| Compound | Space group | System | Theory | Remark | Result |
|---|---|---|---|---|---|
| Ni(001) on a rutile-type SnO2(100) substrate | - | - | ML-r²SCAN+rVV10 with HSE06 band edges | - | n-SBH -0.19 eV |
| Ta3Ti13O16 | #221 | neutral V_O, O-rich | ML-r2SCAN | - | ΔE_f 4.90 eV |
| a-La–Te–S (21 at.% La, 60 at.% Te and 19 at.% S) | - | - | ML-r2SCAN | a learned potential made the glass | static dielectric constant 28.7 |
| Ca(001) on LaInO3(100) (orthorhombic perovskite structure) | - | - | ML-r²SCAN+rVV10 with HSE06 band edges | - | n-SBH 0.58 eV |
| amorphous silicon aluminum lanthanum calcium oxide (Al/(Si+Al+La+Ca) = 0.33, La/(Si+Al+La+Ca) = 0.14, Ca/(Si+Al+La+Ca) = 0.1) | - | - | ML-r²SCAN+rVV10 | a learned potential made the glass | formation energy E_f -3.23 eV atom⁻¹ |
| InY5Ce5Sb6 | #65 | - | ML-r2SCAN | - | estimated band gap 0.00 eV |
| Lu deposited on In2AsP(110) | - | - | ML-r²SCAN with HSE06 band edges | this method failed a lab check | n-SBH -0.17 eV |
| C31H32BrN3O3 | #1 | - | ML-HSE06 | - | estimated band gap 3.90 eV |
| Y2Zn3LiS6 | #156 | - | ML-r²SCAN+rVV10 | - | shear modulus μ 31.4 GPa |
| Td-WTe2–monolayer WSi2N4 interface | - | - | ML-r²SCAN+rVV10 | - | energy per unit area to separate the interface into unrelaxed slabs 0.27 J m-2 |
| Sr2Sn(001) covered by PdSi(011) | - | - | ML-r²SCAN+rVV10 with HSE06 band edges | this method failed a lab check | n-SBH 0.43 eV |
| Hg30ScLiSe8S24 | #8 | - | ML-HSE06 | - | estimated band gap 0.59 eV |
| amorphous Si64Nb36 oxide | - | - | ML-r2SCAN | a learned potential made the glass | static dielectric constant 7.20 |
| amorphous silicon titanium tantalum oxide (Ti/(Si+Ti+Ta) = 0.36, Ta/(Si+Ti+Ta) = 0.24) | - | - | ML-r2SCAN | a learned potential made the glass | static dielectric constant 11.3 |
| monolayer MoSSe (S side down) on Nb(110) | - | - | ML-r²SCAN+rVV10 with HSE06 band edges | this method failed a lab check | n-SBH 0.66 eV |
| a-Hf–Ge–As (27 at.% Hf, 11 at.% Ge and 62 at.% As) | - | - | ML-r2SCAN | a learned potential made the glass | static dielectric constant 18.9 |